Machine-learning estimates, not calculations

* Fm-3m Th(110) on Fm-3m TiN(100): ML-predicted r2SCAN+rVV10 ideal work of separation 1.7 J m⁻²
* Ag (111)/V-terminated SrVO3 (001) (cubic perovskite structure): ML-predicted r2SCAN+rVV10 (remark: this method has passed no lab check, and failed one on pairs that react) ideal work of separation 1 J m⁻²
* C15 NdPt2 (110) deposited on tetragonal TiAl (001): ML-predicted r2SCAN+rVV10 ideal work of separation 4.3 J m⁻²